Properties predicted by machine learning.

According to ML-r2SCAN+rVV10, monoclinic NaSrBr₃ (P2₁/m) has an electron effective mass of 0.40 m₀. At the ML-r²SCAN level, cubic CrPTe (P2₁3) shows an electron effective mass of 1.71 m₀. At the ML-r²SCAN level, AgIn3P2Te2 (P-4m2) shows an electron effective mass of 0.066 m₀. At the ML-r²SCAN level, orthorhombic Cd₂SrTi₃O₉ (Cmm2) shows an electron effective mass of 0.99 m₀. At the ML-r²SCAN level, tetragonal ordered Hf₀.₅Zr₀.₅MgPa₂O₈ (I4̄m2) shows an electron effective mass of 8.7 m₀. At the ML-r²SCAN level, monoclinic niobium pentoxide (P2₁/m) shows an electron effective mass of 1.22 m₀. According to ML-r2SCAN+rVV10, C10H6Br2O2S3 (P-1) has an electron effective mass of 4.6 m₀. According to ML-r²SCAN, triclinic LaMnSeN₂ (P1̄) has an electron effective mass of 2.52 m₀.